Estimated by a model fitted to DFT

When a native Ga interstitial paired with the vanadium interstitial in β-gallia is calculated with ML-estimated DFT-HSE06, the pairing energy ((Ga_i–vanadium_i)^{4+} formed from Ga_i^{3+} + vanadium_i^{1+}, positive = bound) is -0.58 eV.
We ran ML-predicted DFT-HSE06 on C replacing Ce paired with an O monovacancy in cubic cerium(IV) oxide and found that its pairing energy ((C_Ce–V_O)^{3+} formed from C_Ce^{1+} + V_O^{2+}, positive = bound) is 0.78 eV.
When Al replacing Ge paired with the C interstitial in rutile germanium oxide is calculated with ML-predicted DFT-HSE06, the pairing energy ((Al_Ge–C_i)^{0} formed from Al_Ge^{1-} + C_i^{1+}, positive = bound) is 0.74 eV.
When Ca replacing Ga paired with I replacing N in gallium(III) nitride is calculated with ML-DFT-HSE06, the pairing energy (EF at the CBM, positive = bound) is 0.73 eV.
We ran ML-predicted DFT-HSE06 on F replacing O paired with Te replacing O in monoclinic hafnium dioxide and found that its pairing energy ((F_O–Te_O)^{3+} formed from F_O^{1+} + Te_O^{2+}, positive = bound) is 0.03 eV.
When Te on As's site next to interstitial K in zinc-blende AlAs (F-43m) is calculated with surrogate DFT-HSE06, the pairing energy ((Te_As–K_i)^{0} formed from Te_As^{1+} + K_i^{1+} + 2 e⁻, positive = bound) is -0.11 eV.
We ran ML-predicted DFT-HSE06 on Y replacing Al paired with the Ni interstitial in aluminium nitride and found that its pairing energy (EF at the CBM, positive = bound) is 0.52 eV.
We ran estimated DFT-HSE06 on N replacing O paired with Y replacing Zr in hafnium zirconate (Pc) (an ordered alloy) and found that its pairing energy (neutral pair from neutral constituents, positive = bound) is 1.52 eV.
We ran ML-predicted DFT-HSE06 on Sn replacing Si paired with a Si monovacancy in low quartz (silicon dioxide) and found that its pairing energy ((Sn_Si–V_Si)^{1+} formed from Sn_Si^{0} + V_Si^{0} + h⁺, positive = bound) is 2.55 eV.
We ran ML-predicted DFT-HSE06 on Hf replacing Ga paired with the C interstitial in gallium(III) arsenide and found that its pairing energy ((Hf_Ga–C_i)^{1-} formed from Hf_Ga^{1+} + C_i^{1-} + e⁻, positive = bound) is 0.9 eV.
When P on Si's site next to interstitial Si in diamond cubic Si (Fd-3m) is calculated with ML-predicted DFT-HSE06, the pairing energy (neutral pair from neutral constituents, positive = bound) is 1.24 eV.
When As replacing Si paired with Mg replacing Si in 4H-carborundum is calculated with ML-estimated DFT-HSE06, the pairing energy ((As_Si–Mg_Si)^{1+} formed from As_Si^{1+} + Mg_Si^{0}, positive = bound) is 0.17 eV.
We ran ML-DFT-HSE06 on Sn replacing Si paired with Y replacing Hf in hafnium orthosilicate (I41/amd) and found that its pairing energy (neutral pair from neutral constituents, positive = bound) is 0.2 eV.
When Al on Si's site next to interstitial Cr in Si2N2O (Cmc21) is calculated with estimated DFT-HSE06, the pairing energy (neutral pair from neutral constituents, positive = bound) is 4.06 eV.
When C on Zn's site next to Sb on Zn's site in ZnTe (F-43m) is calculated with surrogate DFT-HSE06, the pairing energy ((C_Zn–Sb_Zn)^{3-} formed from C_Zn^{2-} + Sb_Zn^{1-}, positive = bound) is 0.05 eV.
We ran ML-predicted DFT-HSE06 on I replacing F paired with P replacing Ca in cubic calcium difluoride and found that its pairing energy ((I_F–P_Ca)^{5+} formed from I_F^{2+} + P_Ca^{3+}, positive = bound) is -0.01 eV.